Estimated by a model fitted to DFT

Compound	Functional	Remark	Ideal work of separation (W_sep) [J/m²]
CuPd (110)/CaO (001) (rock salt type) stack	estimated r2SCAN+rVV10	this method failed a lab check: a work of adhesion's change between two substrates	1.1